Properties predicted by machine learning for materials that may not exist

Crystal, Symmetry, Theory, Elastic constant (C12) [GPa]
AsSc2Zn, Amm2, ML-DFT (r2SCAN), 70
BrInO4W, Pc, ML-DFT (r2SCAN), 33
S2SbSc4Te, P2/m, ML-r2SCAN+rVV10, 46
C3SbTa3Zr7, P-3m1, ML-DFT (r2SCAN), 107